Estimates for ideal, clean interfaces

1. CrB4 (100) (Pnnm)/Si3Ge (110) (P-4m2) [diamond structure (100)] interface: estimated r2SCAN+rVV10 (remark: this method failed a lab check: work of separation) ideal work of separation (W_sep) 4.12 J/m2
2. interface between Pt3Sn (111) and HfO2 (001) (tetragonal zirconia structure): estimated r2SCAN+rVV10 (remark: this method failed a lab check: a work of adhesion's change between two substrates) separation work 0.93 J/m2
3. SrHg (111) (Pm-3m)/TiSe (10-10) (P6_3/mmc) interface: estimated r2SCAN+rVV10 ideal work of separation (W_sep) 1.11 J/m2
4. ZrB12 (111) (Fm-3m)/Bi (01-15) (R-3m) interface: estimated r2SCAN+rVV10 ideal work of separation (W_sep) 1.58 J/m2